Machine-learning estimates, not calculations

| formula | space group | case | functional | migration barrier [eV] |
|---|---|---|---|---|
| wurtzite BeO | - | La hopping between interstitial positions, q=+3 | estimated hybrid DFT (HSE06) | 2.32 |
| fluorite-type CoSi2 | - | vacancy-mediated Re diffusion on the Si sublattice | ML-DFT (r2SCAN) | 2.32 |
| zinc-blende ZnTe | - | Mg hopping between interstitial positions, q=+2 | ML-predicted hybrid DFT (HSE06) | 0.75 |
| bixbyite Y2O3 | - | B hopping between interstitial positions, q=+3 | surrogate DFT (r2SCAN) | 1.73 |
| InP | F-43m | Mn migration by the vacancy mechanism, zinc-blende, on In's site, paired with a vacancy of In, charge -1 | estimated DFT (r2SCAN) | 2.06 |
| bixbyite In2O3 | - | vacancy-mediated Nb diffusion on the In sublattice, q=-2 | ML-predicted DFT (r2SCAN) | 2.81 |
| zinc-blende CdTe | - | vanadium hopping between interstitial positions, q=+1 | ML-hybrid DFT (HSE06) | 0.77 |
| α-quartz SiO2 | - | Lu hopping between interstitial positions, q=+3 | ML-predicted DFT (r2SCAN) | 0.7 |
| zinc-blende BAs | - | vacancy-mediated Nb diffusion on the B sublattice, q=-1 | estimated hybrid DFT (HSE06) | 3.99 |
| corundum Al2O3 | - | vacancy-mediated Br diffusion on the O sublattice, q=+1 | estimated hybrid DFT (HSE06) | 4.78 |
| bulk 2H-WSe2 | - | S hopping between interstitial positions, q=-2 | ML-predicted hybrid DFT (HSE06) | 1.46 |
| tetragonal SnO | - | Bi hopping between interstitial positions, q=+3 | ML-DFT (r2SCAN) | 1.12 |
| Si2N2O | Cmc21 | B migration by the interstitial mechanism, orthorhombic, charge +1 | ML-DFT (r2SCAN) | 1.49 |
| GaP | F-43m | Mn migration by the interstitial mechanism, zinc-blende, charge +1 | estimated hybrid DFT (HSE06) | 0.58 |
| 4H-SiC | - | vacancy-mediated F diffusion on the Si sublattice, q=+1 | ML-estimated hybrid DFT (HSE06) | 7.33 |
| cuprite Cu2O | - | Co hopping between interstitial positions, q=+1 | surrogate DFT (r2SCAN) | 0.6 |